# A fitted model's guesses for known or invented materials (not simulated directly)

Ag5Sn2 (100) surface [#15] | ML-r²SCAN | work function: 4.37 eV
PaTi2CoPd2Pb3 [#2] | ML-r²SCAN | bulk modulus: 107 GPa
Cmc21 SrBi2Ta2O9(110) on Pbam PbZrO3(001) | ML-r2SCAN+rVV10 (remark: this method failed a lab check) | work of separation: 1.46 J/m²
InAs1−xPx (x = 0.625)/AlSb (substrate: In0.375Ga0.625Sb(001)) | ML-HSE06 + SOC (remark: this method failed a lab check) | hole barrier from the first layer into the second: -0.18 eV
face-centered cubic Al(111) on orthorhombic inverse perovskite Sr3SiO(100) | ML-r2SCAN+rVV10 with HSE06 band edges (remark: this method failed a lab check) | electron barrier: 0.79 eV
3C-Ag(110) on monoclinic SrGa4O7(100) | ML-r2SCAN+rVV10 with HSE06 band edges (remark: this method failed a lab check) | electron barrier: 1.64 eV
Zn0.9375Cd0.0625S0.1875Se0.8125/GaP on InP(001) | ML-HSE06 + SOC (remark: this method failed a lab check) | hole barrier from the first layer into the second: -0.66 eV
NH4LiTeO4 (110) surface [#33], from the bulk band edges | ML-HSE | ionization potential: 6.84 eV
In0.4375Ga0.5625As0.5P0.5/In0.125Al0.0625Ga0.8125As (substrate: GaAs(001)) | ML-HSE06 + SOC (remark: this method failed a lab check) | electron barrier from the first layer into the second: -0.02 eV
Pd3Sn on AlGaN2(0001) | ML-r²SCAN | interface energy: 1.50 J/m²
Zr2HfFe3 [#194] | ML-r²SCAN | plasma frequency: 2.66 eV
Hf3MoGa2C2 [#156] | ML-r²SCAN | shear modulus: 112 GPa